Estimated by a model fitted to DFT

According to estimated r2SCAN meta-GGA, diffusion of the As_C-V_C complex in C [Fd-3m] (diamond-cubic, 2+ charge state) has a migration barrier of 8.94 eV.
According to ML-predicted r2SCAN meta-GGA, diffusion of the Ni_Ga-V_Ga complex in GaN [P6₃mc] (wurtzite, 3- charge state) has a migration barrier of 1.98 eV.
According to ML-HSE06 hybrid DFT, a Ni_Zr-Cᵢ pair in m-ZrO₂ has a binding energy (positive if they attract) (Ni_Zr(-2) + C_i(+4) → Ni_Zr–C_i(+2)) of 3.22 eV.
At the estimated HSE06 hybrid DFT level, a Br_S-Feᵢ pair in molybdenite (MoS₂) [P6₃/mmc] shows a binding energy (positive if they attract) (Fermi level at the valence band's top) of -0.87 eV.
According to estimated r2SCAN meta-GGA, diffusion of the As_Si-V_Si complex in SiC [F-43m] (3C, 2- charge state) has a migration barrier of 3.23 eV.
At the surrogate HSE06 hybrid DFT level, a Se_O-Ta_Hf pair in m-HfO₂ shows a binding energy (positive if they attract) (Se_O(0) + Ta_Hf(-1) → Se_O–Ta_Hf(-1)) of 0.7 eV.
According to ML-estimated HSE06 hybrid DFT, Be on Al's site next to Te on N's site in wurtzite AlN [P63mc] (remark: shallow levels aren't counted) has a transition level above valence band (+1/0) of 1.41 eV.
At the ML-r2SCAN meta-GGA level, Y migration by the interstitial mechanism in ZnSe [F-43m] (zinc-blende, charge +3) shows a migration barrier of 1.36 eV.